Estimated by a model fitted to DFT

According to ML-r2SCAN+rVV10, ZrTe3(001) [P2_1/m] on a TmTl(100) [Pm-3m] substrate has a work of separation of 2.17 J/m².